Learned estimates of DFT results for possibly hypothetical materials

ML-r²SCAN+rVV10 run on CuAu(101) on Ga-ended Ti2GaC(0001) (211 MAX structure) (remark: this method failed a lab check) finished: ideal work of separation = 2.70 J m⁻²
ML-r²SCAN+rVV10 run on Ir(111) on W2C(101) (ζ-Fe2N structure) (remark: this method failed a lab check) finished: ideal work of separation = 4.64 J m⁻²
ML-r²SCAN+rVV10 run on scheelite-type CaWO4 (001)/Al3Sc (111) interface (remark: this method failed a lab check) finished: ideal work of separation = 0.77 J m⁻²
ML-r²SCAN+rVV10 run on Os(0001) on W-ended WC(0001) (tungsten carbide structure) (remark: this method failed a lab check) finished: ideal work of separation = 6.24 J m⁻²
ML-r²SCAN+rVV10 run on Zr(0001) on VC(001) (rock salt structure) (remark: this method failed a lab check) finished: ideal work of separation = 3.83 J m⁻²
ML-r²SCAN+rVV10 run on bixbyite-type Sc2O3 (110)/TiAl (101) interface (remark: this method failed a lab check) finished: ideal work of separation = 1.49 J m⁻²
ML-r²SCAN+rVV10 run on NiAl(110) on Si2N2O(110) (sinoite structure) (remark: this method failed a lab check) finished: ideal work of separation = 1.73 J m⁻²
ML-r²SCAN+rVV10 run on ilmenite-type ZnTiO3 (10−14)/Pd (001) interface (remark: this method failed a lab check) finished: ideal work of separation = 1.27 J m⁻²
ML-r²SCAN+rVV10 run on Si-terminated caesium chloride-type RuSi (111)/Al3Sc (111) interface (remark: this method failed a lab check) finished: ideal work of separation = 2.73 J m⁻²
ML-r²SCAN+rVV10 run on paratellurite-type TeO2 (101)/Ni (111) interface (remark: this method failed a lab check) finished: ideal work of separation = 1.16 J m⁻²
ML-r²SCAN+rVV10 run on C (001) (diamond type)/AgMg (110) interface (remark: this method failed a lab check) finished: ideal work of separation = 2.44 J m⁻²
ML-r²SCAN+rVV10 run on V(110) on ReO3(110) (rhenium trioxide structure) (remark: this method failed a lab check) finished: ideal work of separation = 4.59 J m⁻²